Estimated by a model fitted to DFT

With surrogate r2SCAN+rVV10, we obtain for yttrium(0001) on a Ta-terminated tantalum nitride (0001) (tungsten carbide structure) substrate (remark: this method has passed no lab check, and failed one on pairs that react) an interfacial work of separation of 3.53 J/m².

Calculations on a dimolybdenum nitride (001) [I41/amd]/trinickel diselenide (01-12) [R32] stack with surrogate r2SCAN+rVV10 yield an interfacial work of separation of 2.05 J/m².

Calculations on a zinc telluride (111)B [F-43m]/lead sulfide (111) [Fm-3m] stack with surrogate r2SCAN+rVV10 yield an interfacial work of separation of 0.64 J/m².

Calculations on a nickel germanide (101) [Pnma]/lead sulfide (100) [Fm-3m] stack with surrogate r2SCAN+rVV10 (remark: this method failed a lab check: work of separation) yield an interfacial work of separation of 1.18 J/m².

With surrogate r2SCAN+rVV10, we obtain for a TaIr3(111) [Pm-3m]/silver iodide (111)B [F-43m] stack (remark: this method failed a lab check: work of separation) an interfacial work of separation of 1.45 J/m².

Calculations on a potassium telluride (110) [Fm-3m]/AlGaAs2(100) [P-4m2] [zincblende (110)] stack with surrogate r2SCAN+rVV10 yield an interfacial work of separation of 0.61 J/m².

With surrogate r2SCAN+rVV10, we obtain for a Cu2SnTe3(010) [Imm2]/tantalum nitride (100) [Fm-3m] stack an interfacial work of separation of 0.96 J/m².

Calculations on a niobium digermanide (10-10) [P6222]/chromium(110) [Im-3m] stack with surrogate r2SCAN+rVV10 yield an interfacial work of separation of 3.41 J/m².

With surrogate r2SCAN+rVV10, we obtain for a zirconium trialuminide (001) [I4/mmm]/Co2MnSi(110) [Fm-3m] stack an interfacial work of separation of 3.52 J/m².

Calculations on I4/mmm Pt2Si(100) on Cmcm ScGe(010) with surrogate r2SCAN+rVV10 yield an interfacial work of separation of 2.76 J/m².

Calculations on Fm-3m TbTe(100) on I4/mmm TaNi2(112) with surrogate r2SCAN+rVV10 yield an interfacial work of separation of 2.47 J/m².

With surrogate r2SCAN+rVV10, we obtain for a nickel(111) [Fm-3m]/PtCoO2(0001) [R-3m] stack an interfacial work of separation of 5.63 J/m².

Calculations on a Pt2Ge(10-10) [P-62m]/Sr2SnS4(100) [Ama2] stack with surrogate r2SCAN+rVV10 (remark: this method failed a lab check: work of separation) yield an interfacial work of separation of 0.82 J/m².

With surrogate r2SCAN+rVV10, we obtain for a dimolybdenum carbide (010) [Pbcn]/ruthenium diboride (100) [Pmmn] stack an interfacial work of separation of 4.46 J/m².

Calculations on a Zr3Si(100) [P42/n]/cesium sulfide (100) [Pnma] stack with surrogate r2SCAN+rVV10 (remark: this method failed a lab check: work of separation) yield an interfacial work of separation of 0.94 J/m².

Calculations on a tantalum phosphide (103) [I41md]/cobalt digermanide (201) [Cmce] stack with surrogate r2SCAN+rVV10 yield an interfacial work of separation of 2.3 J/m².